Surrogate-model predictions

estimated HSE06 gives a Fe interstitial paired with a K interstitial in monoclinic HfO2 (remark: shallow levels aren't counted) a transition level above valence band (+3/+2) of 2.2 eV.